Surrogate-model predictions

| compound | method | remark | work of interfacial separation [J/m2] |
|---|---|---|---|
| P63/mmc C(0001) on I4/mcm Mo5Si3(100) | ML-estimated r²SCAN+rVV10 | - | 0.75 |
| P4/mmm CuAu (110) deposited on Cmcm HfTe5 (010) | ML-estimated r²SCAN+rVV10 | - | 0.8 |
| P63/mmc CuAlO2(10-10) on I4/mmm K2MgH4(001) | ML-estimated r²SCAN+rVV10 | - | 0.43 |
| Im-3m Li (110) deposited on I-42d CuBS2 (110) | ML-estimated r²SCAN+rVV10 | this method failed a lab check: work of separation | 1.36 |
| I4/mmm Pa(110) on P4/mmm CoPt(100) | ML-estimated r²SCAN+rVV10 | - | 6.07 |
| Pm-3m CoGa(110) on Pm-3m CsCl(100) | ML-estimated r²SCAN+rVV10 | this method failed a lab check: work of separation | 0.43 |
| F-43m YNiBi (110) deposited on I-42d ZnSnSb2 (110) | ML-estimated r²SCAN+rVV10 | - | 1.78 |
| I41md NbP (103) deposited on P63/mmc Ti2GaN (0001) | ML-estimated r²SCAN+rVV10 | - | 4.39 |
| R-3m LaCuO2 (01-12) deposited on Cmce Bi2TeO6 (110) | ML-estimated r²SCAN+rVV10 | - | 1.04 |
| I-4 Ni3P (110) deposited on Cmcm V2B3 (111) | ML-estimated r²SCAN+rVV10 | - | 3.64 |
| Pmmn RuB2 (001) deposited on Pnnm FeAs2 (101) | ML-estimated r²SCAN+rVV10 | this method failed a lab check: work of separation | 2.67 |
| Fm-3m Fe3Al (110) deposited on Pm-3m LaPd3 (110) | ML-estimated r²SCAN+rVV10 | - | 3.6 |
| Fm-3m Al (111) deposited on I-42d AgGaS2 (103) | ML-estimated r²SCAN+rVV10 | this method failed a lab check: work of separation | 1.17 |
| P63/mmc Ho(0001) on R-3m Al4C3(0001) | ML-estimated r²SCAN+rVV10 | this method failed a lab check: work of separation | 1.82 |
| I222 Ag2BaSnSe4 (001) deposited on P-3m1 La2O3 (01-11) | ML-estimated r²SCAN+rVV10 | - | 0.62 |
| Fd-3m YPt2 (110) deposited on R-3c Ni3C (10-14) | ML-estimated r²SCAN+rVV10 | - | 3.86 |